Output of a DFT surrogate for real and hypothetical materials.

Q: What does ML-r2SCAN+rVV10 with HSE06 band edges give for MgS (100) (Fm-3m) covered by TaN (100) (Fm-3m) (remark: this method failed a lab check)?
A: The Schottky barrier Φn is 0.7 eV.

Q: What does ML-r2SCAN+rVV10 with HSE06 band edges give for CuAlS₂ (101) (I-42d) covered by W (111) (Pm-3n) (remark: this method failed a lab check)?
A: The Schottky barrier Φn is 1.6 eV.

Task: estimate the ML-r2SCAN+rVV10 with HSE06 band edges result for LaAlO₃ (0001) (R-3c) covered by Pd₃S (110) (Cmcm), lattice match 4 (remark: this method failed a lab check).
Answer: Schottky barrier Φn 2.0 eV

Task: estimate the ML-r2SCAN+rVV10 with HSE06 band edges result for Sb₂Se₃ (100) (Pnma) covered by NbRu (111) (P4/mmm) (remark: this method failed a lab check).
Answer: Schottky barrier Φn 0.6 eV

Task: estimate the ML-r2SCAN+rVV10 with HSE06 band edges result for Pm-3m NdZn(110) on P-3m1 CaI2(0001) (remark: this method failed a lab check; 4f levels left out).
Answer: Schottky barrier Φn 0.4 eV

Q: What does ML-r2SCAN+rVV10 with HSE06 band edges give for TlSbTe₂ (0001) (R-3m) covered by Pd₄Se (001) (P-42₁c) (remark: this method failed a lab check)?
A: The Schottky barrier Φn is 0.0 eV.

Task: estimate the ML-r2SCAN+rVV10 with HSE06 band edges result for Ca₃SiO (110) (Pnma) covered by Nb (110) (Im-3m) (remark: this method failed a lab check).
Answer: Schottky barrier Φn 0.6 eV

Task: estimate the ML-r2SCAN+rVV10 with HSE06 band edges result for Rb₂Se (110) (Fm-3m) covered by TiTe₂ (0001) (P-3m1), lattice match 2 (remark: this method failed a lab check).
Answer: Schottky barrier Φn 2.0 eV

Task: estimate the ML-r2SCAN+rVV10 with HSE06 band edges result for Sr₃Sn₂O₇ (001) (Cmcm) covered by WN (0001) (P-6m2), lattice match 2 (remark: this method failed a lab check).
Answer: Schottky barrier Φn 0.4 eV

Task: estimate the ML-r2SCAN+rVV10 with HSE06 band edges result for ScPO₄ (110) (I4₁/amd) covered by YGe (010) (Cmcm) (remark: this method failed a lab check).
Answer: Schottky barrier Φn 1.2 eV

Q: What does ML-r2SCAN+rVV10 with HSE06 band edges give for Si₂N₂O (110) (Cmc2₁) covered by Mo₂C (010) (Pbcn) (remark: this method failed a lab check)?
A: The Schottky barrier Φn is 3.5 eV.

Q: What does ML-r2SCAN+rVV10 with HSE06 band edges give for BaCu₂O₂ (001) (I4₁/amd) covered by TiAl (110) (P4/mmm) (remark: this method failed a lab check)?
A: The Schottky barrier Φn is 0.4 eV.

Q: What does ML-r2SCAN+rVV10 with HSE06 band edges give for ZnTiO₃ (0001) (R-3) covered by ScSi (001) (Cmcm), lattice match 2 (remark: this method failed a lab check)?
A: The Schottky barrier Φn is 0.8 eV.

Q: What does ML-r2SCAN+rVV10 with HSE06 band edges give for ZnS (100) (F-43m) covered by C (0001) (P6₃/mmc) (remark: this method failed a lab check)?
A: The Schottky barrier Φn is 2.2 eV.

Q: What does ML-r2SCAN+rVV10 with HSE06 band edges give for BaTiF₆ (11-20) (R-3m) covered by NbN (100) (Fm-3m) (remark: this method failed a lab check)?
A: The Schottky barrier Φn is 0.5 eV.

Task: estimate the ML-r2SCAN+rVV10 with HSE06 band edges result for AlSb (110) (F-43m) covered by C (0001) (P6₃/mmc) (remark: this method failed a lab check).
Answer: Schottky barrier Φn 0.9 eV